Estimated by a model fitted to DFT

TiN(001)–FeSi-structured RhSi(110) interface by ML-estimated r2SCAN+rVV10 (remark: this method has passed no lab check, and failed one on pairs that react) -> work of separation 1.72 J/m^2
AlB₂(101̄1) covered by PdCoO₂(011̄2) by ML-estimated r2SCAN+rVV10 -> work of separation 2.34 J/m^2
CoSi(110) covered by LaPd₃(100) by ML-estimated r2SCAN+rVV10 -> work of separation 3.55 J/m^2
SrS(100) covered by YPd₃(111) by ML-estimated r2SCAN+rVV10 (remark: this method failed a lab check: work of separation) -> work of separation 1.13 J/m^2